MnCoNiSn (space group F-43m)
functional: ML-r2SCAN
mean imaginary part of the interband dielectric function from 800 to 2500 nm: 3.4

Ta$_3$W$_2$Ga (space group P4/mmm)
functional: ML-r2SCAN
mean imaginary part of the interband dielectric function from 800 to 2500 nm: 39.2

Sb2MnGa (space group I4/mmm)
functional: ML-r2SCAN
mean imaginary part of the interband dielectric function from 800 to 2500 nm: 40.2

BaIr$_2$In$_2$ (space group I4/mmm)
functional: ML-r2SCAN
mean imaginary part of the interband dielectric function from 800 to 2500 nm: 26.8

Zr$_6$Si$_2$Pt (space group Immm)
functional: ML-r2SCAN
mean imaginary part of the interband dielectric function from 800 to 2500 nm: 43.3

Sc$_6$Ru$_5$Sn (space group Cmmm)
functional: ML-r2SCAN
mean imaginary part of the interband dielectric function from 800 to 2500 nm: 40.3

NbAl$_4$Rh$_{16}$ (space group P-1)
functional: ML-r2SCAN
mean imaginary part of the interband dielectric function from 800 to 2500 nm: 76.3

Y$_6$Ga$_8$Cu$_9$Pd$_3$Au$_4$ (space group Cm)
functional: ML-r2SCAN
mean imaginary part of the interband dielectric function from 800 to 2500 nm: 44.0

Y$_4$GaAlO (space group Cmcm)
functional: ML-r2SCAN
mean imaginary part of the interband dielectric function from 800 to 2500 nm: 31.6

TiMnCu$_2$Pd$_2$ (space group Cm)
functional: ML-r2SCAN
mean imaginary part of the interband dielectric function from 800 to 2500 nm: 32.5

MoMgNi$_6$ (space group P4/mmm)
functional: ML-r2SCAN
mean imaginary part of the interband dielectric function from 800 to 2500 nm: 65.1

BaCuAuSb$_2$ (space group I-4m2)
functional: ML-r2SCAN+rVV10
mean imaginary part of the interband dielectric function from 800 to 2500 nm: 20.9

Ba$_3$GaGe$_3$ (space group P-31m)
functional: ML-r2SCAN
mean imaginary part of the interband dielectric function from 800 to 2500 nm: 14.0

Ba$_2$Ag$_4$SnAs$_3$ (space group R-3m)
functional: ML-r2SCAN
mean imaginary part of the interband dielectric function from 800 to 2500 nm: 15.9

RhS (space group P-6m2)
functional: ML-r2SCAN
mean imaginary part of the interband dielectric function from 800 to 2500 nm: 20.5

Mg3Zn2Ga2 (space group C2/m)
functional: ML-r2SCAN
mean imaginary part of the interband dielectric function from 800 to 2500 nm: 40.0